Crystal, Symmetry, Case, Theory, Result
monoclinic Cs2CdTiTe4, "C2, no. 5", -, ML-DD-r²SCANH with spin-orbit coupling, Eg^dir − Eg (DD-r2SCANH) 0.140 eV
β-sodium gallate, -, -, ML-r²SCAN, phonon cutoff frequency 760 cm^-1
LiTl2MnCl5, Cmc21, -, ML-r²SCAN+rVV10, predicted Eg^dir (with SOC) 3.13 eV
cubic RuZn7, "Fm-3m, no. 225", -, ML-r²SCAN, current spin polarisation P 14 %
tetragonal AgMg2GaTe4, "I-42m, no. 121", 300 K, ML-r²SCAN+rVV10, cutoff frequency for 90% of the phonon heat transport 69.3 cm^-1
trigonal beryllium sulfide (BeS), "P3_221, no. 154", arsenic on the sulfur site, "ML-r²SCAN+rVV10, against HSE06's band edges", deepest defect level measured from the nearest band edge 1.90 eV
orthorhombic Pd5Zr3Ti2O15, "Cmm2, no. 35", -, ML-r²SCAN shifted to the HSE06 gap, index of refraction at 589 nm 2.83
tetragonal CrZrNbO6, "P4_2nm, no. 102", -, ML-r²SCAN+U and HSE06, maximum effective transverse piezoelectric stress constant of a clamped thin film 0.57 C m⁻²